Crystal & Symmetry & Method & Remark & Highest Γ-point phonon frequency [cm^-1] \\
\hline
triclinic Lu2Bi2Hf3O12 & P-1 & ML-r²SCAN & without LO-TO splitting & 753 \\